Predictions of a model fitted to DFT (not simulated directly).

[ML-hybrid DFT (HSE06)] Cd2Ge2AsP3 (Pc): predicted energy band gap = 1.47 eV
[ML-hybrid DFT (HSE06)] Sr4Rh2GeO9 (P321): predicted energy band gap = 3.73 eV
[ML-hybrid DFT (HSE06)] Hg2CdZnS4 (Pmn21): predicted energy band gap = 1.46 eV
[ML-hybrid DFT (HSE06)] Sr3Mg2Mn3Pd16 (Cmme): predicted energy band gap = 0.00 eV
[ML-hybrid DFT (HSE06)] AlRuF6 (C2): predicted energy band gap = 2.79 eV
[ML-hybrid DFT (HSE06)] C13H17BrO5S (P21): predicted energy band gap = 5.22 eV
[ML-hybrid DFT (HSE06)] HfTiSnO6 (P42nm): predicted energy band gap = 3.83 eV
[ML-hybrid DFT (HSE06)] KCd4SbP2 (R-3m): predicted energy band gap = 0.22 eV
[ML-hybrid DFT (HSE06)] La6In2S3Se (C2/m): predicted energy band gap = 0.00 eV
[ML-hybrid DFT (HSE06)] Rb3ThTl3S6O26 (R32): predicted energy band gap = 3.23 eV
[ML-hybrid DFT (HSE06)] CsNa2AsS4 (I-42m): predicted energy band gap = 3.20 eV
[ML-hybrid DFT (HSE06)] Sr3Zn5RuO9 (Cc): predicted energy band gap = 1.82 eV
[ML-hybrid DFT (HSE06)] C5H5NO3SZn (P21/c): predicted energy band gap = 4.17 eV
[ML-hybrid DFT (HSE06)] Li3BaHoO4 (P-42m) (remark: 4f levels left out): predicted energy band gap = 4.98 eV
[ML-hybrid DFT (HSE06)] Ca9Sc3Ti4Sn6O29 (I4/mmm): predicted energy band gap = 0.00 eV
[ML-G0W0 with spin-orbit coupling] SrTcN3 (C2/c): predicted energy band gap = 2.85 eV